Properties predicted by machine learning for materials that may not exist (not first-principles results)

Pb(111) on Ta-ended TaN(10−11) (tungsten carbide structure)
functional: ML-r2SCAN+rVV10
remark: this method failed a lab check
work of interfacial separation per unit area: 2.32 J m⁻²

Cu3Au(111)/MoN-ended δ-MoN-structured MoN(11−20)
functional: ML-r2SCAN+rVV10
remark: this method failed a lab check
work of interfacial separation per unit area: 2.73 J m⁻²

Mo(110)/FeB-structured ZrSi(111)
functional: ML-r2SCAN+rVV10
remark: this method failed a lab check
work of interfacial separation per unit area: 4.05 J m⁻²

In(101) on W5Si3(101) (W5Si3 structure)
functional: ML-r2SCAN+rVV10
remark: this method failed a lab check
work of interfacial separation per unit area: 2.24 J m⁻²

Mg(0001)/β-YF3-structured YF3(111)
functional: ML-r2SCAN+rVV10
remark: this method failed a lab check
work of interfacial separation per unit area: 0.53 J m⁻²

Ir(001) on KMgF3(110) (cubic perovskite structure)
functional: ML-r2SCAN+rVV10
remark: this method failed a lab check
work of interfacial separation per unit area: 0.69 J m⁻²

Ga(010) on Pd-ended PdCoO2(0001) (delafossite structure)
functional: ML-r2SCAN+rVV10
remark: this method failed a lab check
work of interfacial separation per unit area: 4.17 J m⁻²

Fe(110)/MnP-structured NiGe(111)
functional: ML-r2SCAN+rVV10
remark: this method failed a lab check
work of interfacial separation per unit area: 3.51 J m⁻²

Ag(001) on BeO(10−10) (wurtzite structure)
functional: ML-r2SCAN+rVV10
remark: this method failed a lab check
work of interfacial separation per unit area: 0.56 J m⁻²

Os(0001)/B-type pentoxide-structured Ta2O5(111)
functional: ML-r2SCAN+rVV10
remark: this method failed a lab check
work of interfacial separation per unit area: 1.42 J m⁻²

Cu(111)/bismite-structured Bi2O3(010)
functional: ML-r2SCAN+rVV10
remark: this method failed a lab check
work of interfacial separation per unit area: 0.73 J m⁻²

Nb(110)/Al-ended 211 MAX-structured Nb2AlC(0001)
functional: ML-r2SCAN+rVV10
remark: this method failed a lab check
work of interfacial separation per unit area: 4.12 J m⁻²

Cu(001)/rutile-structured MgF2(110)
functional: ML-r2SCAN+rVV10
remark: this method failed a lab check
work of interfacial separation per unit area: 0.60 J m⁻²

Pt(001)/molybdenum disilicide-structured MoSi2(110)
functional: ML-r2SCAN+rVV10
remark: this method failed a lab check
work of interfacial separation per unit area: 4.90 J m⁻²

Ir(111)/Ta-ended 211 MAX-structured Ta2AlC(0001)
functional: ML-r2SCAN+rVV10
remark: this method failed a lab check
work of interfacial separation per unit area: 6.50 J m⁻²

Rh(111)/tugarinovite-structured MoO2(−101)
functional: ML-r2SCAN+rVV10
remark: this method failed a lab check
work of interfacial separation per unit area: 1.85 J m⁻²

Pd(001)/GeO2(0001) (quartz type)
functional: ML-r2SCAN+rVV10
remark: this method failed a lab check
work of interfacial separation per unit area: 0.52 J m⁻²

Ir(001)/rutile-structured MgF2(101)
functional: ML-r2SCAN+rVV10
remark: this method failed a lab check
work of interfacial separation per unit area: 0.68 J m⁻²

TiN(001) on Nb-ended Nb2AlC(0001) (211 MAX structure)
functional: ML-r2SCAN+rVV10
remark: this method failed a lab check
work of interfacial separation per unit area: 2.98 J m⁻²

NiAl(110) on TaN(10−10) (tungsten carbide structure)
functional: ML-r2SCAN+rVV10
remark: this method failed a lab check
work of interfacial separation per unit area: 2.00 J m⁻²

Mg(0001) on MoO2(−101) (tugarinovite structure)
functional: ML-r2SCAN+rVV10
remark: this method failed a lab check
work of interfacial separation per unit area: 1.91 J m⁻²

La(111)/Al-ended 211 MAX-structured V2AlC(0001)
functional: ML-r2SCAN+rVV10
remark: this method failed a lab check
work of interfacial separation per unit area: 2.42 J m⁻²

Ce(111)/FeB-structured HfSi(111)
functional: ML-r2SCAN+rVV10
remark: this method failed a lab check
work of interfacial separation per unit area: 2.88 J m⁻²

TiN(001) on TiO2-ended SrTiO3(001) (cubic perovskite structure)
functional: ML-r2SCAN+rVV10
remark: this method failed a lab check
work of interfacial separation per unit area: 1.65 J m⁻²